Surrogate-model predictions

At the surrogate r2SCAN+rVV10 level, Cmcm TiSi2(010) on Cmcm Gd3NbO7(010) (remark: this method failed a lab check: work of separation) shows a work of separation of 0.92 J m⁻².

According to surrogate r2SCAN+rVV10, AlB2-type YSi₂(10-10) deposited on rutile IrO₂(110) has a work of separation of 3.34 J m⁻².

At the surrogate r2SCAN+rVV10 level, cubic CoAl(110) deposited on orthorhombic Si₂CN₄(100) (remark: this method failed a lab check: work of separation) shows a work of separation of 1.6 J m⁻².

At the surrogate r2SCAN+rVV10 level, Cmcm TaB(010) on Fm-3m PbTe(110) (remark: this method failed a lab check: work of separation) shows a work of separation of 2.29 J m⁻².